Properties predicted by machine learning for materials that may not exist:

Compound & Functional & CBM of ZrGeTe$_4$ relative to LiCl [eV] \\
\hline
Cmc21 ZrGeTe4(010) on Fm-3m LiCl(100) & ML-r2SCAN+rVV10 with HSE06 band edges & -4.06 \\